{"compound": "ordered MnIn0.5Ga0.5", "space_group": "P4/mmm", "method": "ML-r2SCAN", "bulk modulus [GPa]": 81}
{"compound": "Co3SiB", "space_group": "P21/m", "method": "ML-r2SCAN", "bulk modulus [GPa]": 233}
{"compound": "GeSi2N4", "space_group": "P63/m", "method": "ML-r2SCAN", "bulk modulus [GPa]": 231}
{"compound": "U4Au3", "space_group": "I-43d", "method": "ML-r2SCAN", "bulk modulus [GPa]": 94}
{"compound": "RhAl4As3S2", "space_group": "I-4m2", "method": "ML-r2SCAN", "bulk modulus [GPa]": 77}
{"compound": "Sc3ZrN", "space_group": "P3m1", "method": "ML-PBEsol", "bulk modulus [GPa]": 90}
{"compound": "Zr3W3N", "space_group": "Fd-3m", "method": "ML-PBEsol", "bulk modulus [GPa]": 216}
{"compound": "Sc2Te2Si", "space_group": "P4/mbm", "method": "ML-r2SCAN", "bulk modulus [GPa]": 57}
{"compound": "Ga3Te3BrCl2", "space_group": "P21/c", "method": "ML-r²SCAN+rVV10", "bulk modulus [GPa]": 18.2}
{"compound": "K3TlTaO3F3", "space_group": "I4mm", "method": "ML-r²SCAN+rVV10", "bulk modulus [GPa]": 54}
{"compound": "Mg12Co6Cd", "space_group": "Im-3", "method": "ML-r2SCAN", "bulk modulus [GPa]": 57}
{"compound": "ZnHg6Cl12", "space_group": "R-3", "method": "ML-r2SCAN", "bulk modulus [GPa]": 19.2}
{"compound": "Ti4In3Al", "space_group": "P4/mmm", "method": "ML-r2SCAN", "bulk modulus [GPa]": 104}
{"compound": "Pr3YMg6N8", "space_group": "P1", "method": "ML-r2SCAN", "bulk modulus [GPa]": 122}
{"compound": "MgZr9Ga9C13", "space_group": "P63/mmc", "method": "ML-r2SCAN", "bulk modulus [GPa]": 167}
{"compound": "K2Mg2BiSb", "space_group": "P4mm", "method": "ML-r²SCAN+rVV10", "bulk modulus [GPa]": 24.1}
{"compound": "Ca3Al2Ge9", "space_group": "Immm", "method": "ML-r2SCAN", "bulk modulus [GPa]": 61}
{"compound": "CaPd3Pr2", "space_group": "Cm", "method": "ML-r2SCAN", "bulk modulus [GPa]": 70}
{"compound": "K2Bi5Cr2Te6", "space_group": "P-3m1", "method": "ML-PBEsol", "bulk modulus [GPa]": 31.2}
{"compound": "ErWO4Br", "space_group": "P-1", "method": "ML-r2SCAN", "bulk modulus [GPa]": 59}
{"compound": "In4Fe2Ge3O6", "space_group": "Immm", "method": "ML-r²SCAN+U", "bulk modulus [GPa]": 83}
{"compound": "Ti2AgCd", "space_group": "P4mm", "method": "ML-PBEsol", "bulk modulus [GPa]": 112}
{"compound": "ZnAl2SiF12", "space_group": "P-3m1", "method": "ML-r2SCAN", "bulk modulus [GPa]": 79}
{"compound": "Na2GdYSe4O12", "space_group": "Pna21", "method": "ML-r2SCAN", "bulk modulus [GPa]": 47.1}
{"compound": "wurtz-kesterite Li2ZnSnSe4", "method": "ML-r²SCAN+rVV10", "bulk modulus [GPa]": 37.0}
{"compound": "ScNb6PtRh4Pb5", "space_group": "Fmmm", "method": "ML-PBEsol", "bulk modulus [GPa]": 111}
{"compound": "BaSrMg2As2Br2", "space_group": "Cmc21", "method": "ML-r²SCAN+rVV10", "bulk modulus [GPa]": 34.8}
{"compound": "Ta3Co4Zn", "space_group": "R-3m", "method": "ML-r2SCAN", "bulk modulus [GPa]": 210}
{"compound": "Sc8Al2Co5C5", "space_group": "Pbcm", "method": "ML-r2SCAN", "bulk modulus [GPa]": 126}
{"compound": "Sc8N7", "space_group": "Fdd2", "method": "ML-r2SCAN", "bulk modulus [GPa]": 175}
{"compound": "CsZr4ZnSn3", "space_group": "P-4m2", "method": "ML-r2SCAN", "bulk modulus [GPa]": 38.1}
{"compound": "La4Sc4ZnCu3AgAu3", "space_group": "Pmmm", "method": "ML-PBEsol", "bulk modulus [GPa]": 76}